Machine-learning estimates, not calculations

LaH2 (111)/TaSi2 (0001)
functional: ML-estimated r2SCAN+rVV10
work of separation: 2.31 J m-2

HfTe2 (0001)/LuPO4 (100)
functional: ML-estimated r2SCAN+rVV10
remark: this method failed a lab check: work of separation
work of separation: 0.3 J m-2

TbTe (100)/Ca3BiN (100)
functional: ML-estimated r2SCAN+rVV10
remark: this method failed a lab check: work of separation
work of separation: 0.89 J m-2

P42/mnm IrO2(110) on Cmcm NiB(010)
functional: ML-estimated r2SCAN+rVV10
work of separation: 1.97 J m-2

β-W (100)/CaTe (100)
functional: ML-estimated r2SCAN+rVV10
remark: this method failed a lab check: work of separation
work of separation: 1.44 J m-2

VNi3 (112)/NiGe (101)
functional: ML-estimated r2SCAN+rVV10
work of separation: 3.9 J m-2

BaMoO3 (100)/Ca4Al6O13 (100)
functional: ML-estimated r2SCAN+rVV10
remark: this method failed a lab check: work of separation
work of separation: 1.37 J m-2

Cmc21 K2S3(010) on Pa-3 MgTe2(100)
functional: ML-estimated r2SCAN+rVV10
work of separation: 0.46 J m-2

Lu (0001)/MnAl (001)
functional: ML-estimated r2SCAN+rVV10
work of separation: 3.29 J m-2

P63/mmc Be(0001) on Pm-3m LaCd(111)
functional: ML-estimated r2SCAN+rVV10
work of separation: 2.32 J m-2

interface between Li (110) and CaO (110) (rock salt type)
functional: ML-estimated r2SCAN+rVV10
remark: this method failed a lab check: a work of adhesion's change between two substrates
work of separation: 1.47 J m-2

TiSi2 (111) [Fddd]/Ta (100)
functional: ML-estimated r2SCAN+rVV10
work of separation: 4.29 J m-2

Ti9Se2 (100)/LaH2 (111)
functional: ML-estimated r2SCAN+rVV10
work of separation: 1.89 J m-2

interface between Nb (110) and N-ended Ti3AlN (001) (antiperovskite type)
functional: ML-estimated r2SCAN+rVV10
remark: this method has passed no lab check, and failed one on pairs that react
work of separation: 3.58 J m-2

HfB12 (100)/CaHCl (001)
functional: ML-estimated r2SCAN+rVV10
remark: this method failed a lab check: work of separation
work of separation: 0.57 J m-2

TiRu (100)/BaSiN2 (010)
functional: ML-estimated r2SCAN+rVV10
remark: this method failed a lab check: work of separation
work of separation: 1.18 J m-2